Every entry in this file is a machine-learned estimate of what the listed functional would return, not a calculated or measured result. Some random noise has been added.

For VGe2 on Si(110) with indium substituting for Si at the interface (remark: an idealized interface), the dopant segregation energy expected from ML-estimated r2SCAN is -1.22 eV.
For the niobium-on-Mo substitution directly beside substitutional lanthanum on the Mo site in 1L MoS2 (remark: all defects neutral), we find the ML-estimated HSE06 defect-defect binding energy to be about 0.6 eV.
When the W(110)/MgO(001) interface with boron at an areal density of 3.4 nm^-2 (remark: not checked against measurements) is treated with ML-estimated r2SCAN, the work of separation after relaxation is 1.1 J m-2.
The ML-estimated r2SCAN number for the segregation energy (negative when the best interface site is more stable than a site inside the semiconductor) of interstitial vanadium at the Si(111) face beneath a layer of CaAl2 (remark: an idealized interface) is about -0.94 eV.
According to ML-estimated HSE06, the E_bind for neutral defects (isolated defects minus complex) for Au on Ge's site next to Mg on Ge's site in diamond-cubic Ge (Fd-3m) equals 1.5 eV.
Note that the ML-estimated HSE06 full dissociation energy (cost of separating the cluster into a vacancy and individual dopants, all neutral) for the vacancy-dopant cluster Te3SV in Si is about 11.2 eV.
ML-estimated HSE06 | a sulfur–titanium defect pair (S_i–Ti_i) in diamond-cubic Ge | complex binding energy (neutral defects, positive = bound) | 1.04 eV
